compound; functional; remark; ΔE_form [eV per atom]
amorphous Ta-Ca-O (cation ratio Ta:Ca = 83:17); ML-r2SCAN+rVV10; a learned potential made the glass; -3.1